Surrogate-model predictions for materials that may not exist (not first-principles results).

ordered BeTe0.5Se0.5 (No. 122) was studied in ML-r²SCAN+rVV10, where its hole density-of-states effective mass equals 1.2 m_0.